Estimates for ideal, clean interfaces

Q: What does ML-r2SCAN+rVV10 give for a copper tantalum telluride (100)/barium magnesium tungstate (100) junction?
A: The work of interfacial separation is 0.97 J/m^2.

Task: estimate the ML-r2SCAN+rVV10 result for a trinickel phosphide (110)/ruthenium diarsenide (101) junction (remark: this method failed a lab check: work of separation).
Answer: work of interfacial separation 2.34 J/m^2

Task: estimate the ML-r2SCAN+rVV10 result for a BaPd(010)/Ag3Sn(100) junction.
Answer: work of interfacial separation 1.16 J/m^2

Task: estimate the ML-r2SCAN+rVV10 result for P63mc MoN(10-10) on Pm-3m SrTl(110).
Answer: work of interfacial separation 1.96 J/m^2